{"compound": "LiAlS2", "space_group": "Pna21", "system": "N on S's site, in the growth that favours it most", "method": "ML-r2SCAN+rVV10 with HSE06 band edges", "remark": "further charges may be stable", "formation energy with Fermi level in mid gap [eV]": 1.33}
{"compound": "MgGeO3 (magnesium metagermanate)", "space_group": "Cmcm, no. 63", "system": "Sb on the Ge site", "method": "an ML model of the study of a defect (r2SCAN, against HSE06's band edges)", "remark": "further charges may be stable", "defect's formation energy in mid-gap, under the growth that favours it [eV]": -0.04}
{"compound": "MoMg2O5", "space_group": "C2/c, no. 15", "system": "C at an interstitial site, growth conditions most conducive to defect formation", "method": "ML-r2SCAN with HSE06 band edges", "remark": "further charges may be stable", "formation energy with Fermi level in mid gap [eV]": -0.14}
{"compound": "K2CO3", "space_group": "C2/c", "system": "Y on K's site, in the growth that favours it most", "method": "ML-r2SCAN with HSE06 band edges", "remark": "further charges may be stable", "formation energy with Fermi level in mid gap [eV]": 1.14}
{"compound": "Cu2GeS3 (copper germanium sulphide)", "space_group": "Cc, no. 9", "system": "Cu vacancy, growth conditions most conducive to defect formation", "method": "ML-r2SCAN with HSE06 band edges", "remark": "further charges may be stable", "formation energy with Fermi level in mid gap [eV]": 0.28}
{"compound": "Hf3GeO8", "space_group": "P-43m, no. 215", "system": "Rh on the Hf site, growth conditions most conducive to defect formation", "method": "ML-r2SCAN with HSE06 band edges", "remark": "further charges may be stable", "formation energy with Fermi level in mid gap [eV]": 0.92}
{"compound": "GeS2O6", "space_group": "P2_1/c, no. 14", "system": "Sr at an interstitial site, growth conditions most conducive to defect formation", "method": "ML-r2SCAN with HSE06 band edges", "remark": "further charges may be stable", "formation energy with Fermi level in mid gap [eV]": 3.41}
{"compound": "monoclinic lanthanum monosilicate", "system": "Cu at an interstitial site", "method": "an ML model of the study of a defect (r2SCAN, against HSE06's band edges)", "remark": "further charges may be stable", "defect's formation energy in mid-gap, under the growth that favours it [eV]": 2.21}
{"compound": "GaIn2BiSe6", "space_group": "C2/c, no. 15", "system": "H at an interstitial site", "method": "an ML model of the study of a defect (r2SCAN+rVV10, against HSE06's band edges)", "remark": "further charges may be stable", "defect's formation energy in mid-gap, under the growth that favours it [eV]": 1.00}
{"compound": "Ga2O3 (gallium sesquioxide)", "space_group": "Cc, no. 9", "system": "O vacancy, growth conditions most conducive to defect formation", "method": "ML-r2SCAN with HSE06 band edges", "remark": "further charges may be stable", "formation energy with Fermi level in mid gap [eV]": 0.19}
{"compound": "Ta4SrO11", "space_group": "P6_322, no. 182", "system": "Sr vacancy, growth conditions most conducive to defect formation", "method": "ML-r2SCAN with HSE06 band edges", "remark": "further charges may be stable", "formation energy with Fermi level in mid gap [eV]": 1.13}
{"compound": "AgKCsSb", "space_group": "P2_1/m, no. 11", "system": "Ba on the K site, growth conditions most conducive to defect formation", "method": "ML-r2SCAN with HSE06 band edges", "remark": "further charges may be stable", "formation energy with Fermi level in mid gap [eV]": 0.32}
{"compound": "SnIn2MgAs4", "space_group": "I-42m, no. 121", "system": "Cl at an interstitial site", "method": "an ML model of the study of a defect (r2SCAN+rVV10, against HSE06's band edges)", "remark": "further charges may be stable", "defect's formation energy in mid-gap, under the growth that favours it [eV]": 2.75}
{"compound": "SrCa(ZrO3)2", "space_group": "Pmc21", "system": "Ca vacancy, in the growth that favours it most", "method": "ML-r2SCAN with HSE06 band edges", "remark": "further charges may be stable", "formation energy with Fermi level in mid gap [eV]": 0.37}
{"compound": "GaInAg2Te4", "space_group": "I-4, no. 82", "system": "F on the Te site, growth conditions most conducive to defect formation", "method": "ML-r2SCAN+rVV10 with HSE06 band edges", "remark": "further charges may be stable", "formation energy with Fermi level in mid gap [eV]": 1.81}
{"compound": "ScAcO3", "space_group": "Pnma, no. 62", "system": "Mg on the Sc site, growth conditions most conducive to defect formation", "method": "ML-r2SCAN with HSE06 band edges", "remark": "further charges may be stable", "formation energy with Fermi level in mid gap [eV]": -0.92}
{"compound": "InAgSSe", "space_group": "Cc, no. 9", "system": "As on the S site, growth conditions most conducive to defect formation", "method": "ML-r2SCAN+rVV10 with HSE06 band edges", "remark": "further charges may be stable", "formation energy with Fermi level in mid gap [eV]": 1.14}
{"compound": "SbY3S4", "space_group": "Cc", "system": "interstitial Cl", "method": "an ML model of the study of a defect (r2SCAN+rVV10, against HSE06's band edges)", "remark": "further charges may be stable", "defect's formation energy in mid-gap, under the growth that favours it [eV]": 1.76}
{"compound": "BeSiAsP", "space_group": "Cc", "system": "P on As's site, in the growth that favours it most", "method": "ML-r2SCAN with HSE06 band edges", "remark": "further charges may be stable", "formation energy with Fermi level in mid gap [eV]": -0.01}
{"compound": "BiSc(BO3)2", "space_group": "R-3", "system": "N on O's site, in the growth that favours it most", "method": "ML-r2SCAN with HSE06 band edges", "remark": "further charges may be stable", "formation energy with Fermi level in mid gap [eV]": 2.55}
{"compound": "BaGeTeO6", "space_group": "P-6c2, no. 188", "system": "N on the Te site, growth conditions most conducive to defect formation", "method": "ML-r2SCAN with HSE06 band edges", "remark": "further charges may be stable", "formation energy with Fermi level in mid gap [eV]": 6.19}
{"compound": "Pt5Nb4Ge5", "space_group": "I-4, no. 82", "system": "Sb on the Ge site, growth conditions most conducive to defect formation", "method": "ML-r2SCAN with HSE06 band edges", "remark": "further charges may be stable", "formation energy with Fermi level in mid gap [eV]": 0.10}
{"compound": "pirquitasite (AZTS)", "space_group": "I-4, no. 82", "system": "N on the S site, growth conditions most conducive to defect formation", "method": "ML-r2SCAN with HSE06 band edges", "remark": "further charges may be stable", "formation energy with Fermi level in mid gap [eV]": 3.49}
{"compound": "Al2MgSiN4", "space_group": "I-42m, no. 121", "system": "Ti on the Al site, growth conditions most conducive to defect formation", "method": "ML-r2SCAN with HSE06 band edges", "remark": "further charges may be stable", "formation energy with Fermi level in mid gap [eV]": 0.61}
{"compound": "Ca5GeP2", "space_group": "Pbcm, no. 57", "system": "Ge self-interstitial, growth conditions most conducive to defect formation", "method": "ML-r2SCAN with HSE06 band edges", "remark": "further charges may be stable", "formation energy with Fermi level in mid gap [eV]": 1.78}
{"compound": "ZrNiSn (zirconium nickel stannide)", "space_group": "F-43m, no. 216", "system": "Zr vacancy, growth conditions most conducive to defect formation", "method": "ML-r2SCAN with HSE06 band edges", "remark": "further charges may be stable", "formation energy with Fermi level in mid gap [eV]": 3.32}
{"compound": "YBiAl2S6", "space_group": "Pmn21", "system": "S on Y's site, in the growth that favours it most", "method": "ML-r2SCAN+rVV10 with HSE06 band edges", "remark": "further charges may be stable", "formation energy with Fermi level in mid gap [eV]": 1.21}
{"compound": "Li17Na2K17O18", "space_group": "Imm2, no. 44", "system": "Na on the O site, growth conditions most conducive to defect formation", "method": "ML-r2SCAN with HSE06 band edges", "remark": "further charges may be stable", "formation energy with Fermi level in mid gap [eV]": 2.21}
{"compound": "Co2Ca2O5", "space_group": "Fmmm, no. 69", "system": "O self-interstitial, growth conditions most conducive to defect formation", "method": "ML-r2SCAN with HSE06 band edges", "remark": "further charges may be stable", "formation energy with Fermi level in mid gap [eV]": 1.32}
{"compound": "HfAg2TeO6", "space_group": "R3, no. 146", "system": "Nb on the Te site", "method": "an ML model of the study of a defect (r2SCAN, against HSE06's band edges, with one trapped carrier's self-interaction removed)", "remark": "further charges may be stable", "defect's formation energy in mid-gap, under the growth that favours it [eV]": 1.54}
{"compound": "SnCdCu2Se2S2", "space_group": "Fmm2, no. 42", "system": "In on the Sn site, growth conditions most conducive to defect formation", "method": "ML-r2SCAN with HSE06 band edges", "remark": "further charges may be stable", "formation energy with Fermi level in mid gap [eV]": 0.51}
{"compound": "Ca16AsP7N8O24", "space_group": "P2, no. 3", "system": "O vacancy, growth conditions most conducive to defect formation", "method": "ML-r2SCAN with HSE06 band edges", "remark": "further charges may be stable", "formation energy with Fermi level in mid gap [eV]": 1.60}